Q: What does ML-HSE06 + SOC give for Si0.21875Ge0.78125/Si0.5625Ge0.4375 on Si0.75Ge0.25(001) (remark: this method failed a lab check)?
A: The Ec(Si₀.₅₆₂₅Ge₀.₄₃₇₅) - Ec(Si₀.₂₁₈₇₅Ge₀.₇₈₁₂₅) is -0.13 eV.

Task: estimate the ML-HSE06 + SOC result for a MgSe/GaAs heterostructure, coherently strained to (001)-oriented InP (remark: this method failed a lab check).
Answer: Ec(GaAs) - Ec(MgSe) -0.77 eV